Os(0001) on a RhSi(001) substrate
functional: ML-r²SCAN+rVV10
remark: this method failed a lab check
interfacial cleavage energy: 4.1 J m⁻²

Ba(110) on ReB2(10−10) (rhenium diboride structure)
functional: ML-r²SCAN+rVV10
remark: this method failed a lab check
interfacial cleavage energy: 2.5 J m⁻²